Estimated by a model fitted to DFT

Formula & System & Theory & Remark & (+1/0) level measured from the valence band maximum [eV] \\
\hline
Hf0.5Zr0.5O2 in hafnia's polar orthorhombic form, with Hf and Zr in alternate (001) planes & nearest-neighbor pair of rhenium in place of one zirconium atom and indium replacing a hafnium atom & ML-HSE06 & shallow levels aren't counted & 2.97 \\